A fitted model's guesses for real and hypothetical materials

Bi2PbO4 [No. 62]
functional: ML-r²SCAN+rVV10
mean sound speed: 1.7 km/s

Au6In5Sc [No. 71]
functional: ML-r2SCAN meta-GGA
mean sound speed: 1.3 km/s

Si12H8MoSe4 [No. 1]
functional: ML-r²SCAN+rVV10
mean sound speed: 2.4 km/s

RbS [I4/mcm]
functional: ML-r²SCAN+rVV10
mean sound speed: 2.0 km/s

VGa3Sc4 [No. 166]
functional: ML-r2SCAN meta-GGA
mean sound speed: 3.5 km/s

Mo3InO3 [No. 176]
functional: ML-r2SCAN meta-GGA
mean sound speed: 2.5 km/s

Zn6Mn3ZrTb4Sb2 [No. 58]
functional: ML-r2SCAN meta-GGA
mean sound speed: 2.7 km/s

CuPt2Cr [No. 166]
functional: ML-r2SCAN meta-GGA
mean sound speed: 2.7 km/s

GaPtRhHf [No. 129]
functional: ML-r2SCAN meta-GGA
mean sound speed: 2.3 km/s

PdNa6Si2 [No. 30]
functional: ML-r2SCAN meta-GGA
mean sound speed: 2.4 km/s

RuInSc2 [No. 123]
functional: ML-r2SCAN meta-GGA
mean sound speed: 3.2 km/s

InRu2Th2 [No. 65]
functional: ML-r2SCAN meta-GGA
mean sound speed: 2.0 km/s

PdNiP6 [No. 12]
functional: ML-r2SCAN meta-GGA
mean sound speed: 4.3 km/s

LaCrIrO6 [P-31c]
functional: ML-r²SCAN+U
mean sound speed: 3.0 km/s

HgCo3Al4 [No. 160]
functional: ML-r2SCAN meta-GGA
mean sound speed: 3.3 km/s

Ba7Ca4Sb12Ir2O36 [No. 155]
functional: ML-r2SCAN meta-GGA
mean sound speed: 2.7 km/s

CaPd2Al4 [P42/mnm]
functional: ML-r2SCAN meta-GGA
mean sound speed: 2.9 km/s

Mg2HgS3 [No. 9]
functional: ML-r²SCAN+rVV10
mean sound speed: 2.4 km/s

PbSeS [No. 14]
functional: ML-r²SCAN+rVV10
mean sound speed: 1.5 km/s

La3Dy3Cr4Si8Rh4 [P-31m]
functional: ML-r2SCAN meta-GGA
mean sound speed: 3.4 km/s

IrPtCa2 [No. 160]
functional: ML-r²SCAN+rVV10
mean sound speed: 1.8 km/s

Bi3Ag11Se16 [No. 65]
functional: ML-r²SCAN+rVV10
mean sound speed: 1.7 km/s

RuLaGe2 [No. 11]
functional: ML-r2SCAN meta-GGA
mean sound speed: 2.8 km/s

Zr4ON2Te [No. 187]
functional: ML-r2SCAN meta-GGA
mean sound speed: 4.0 km/s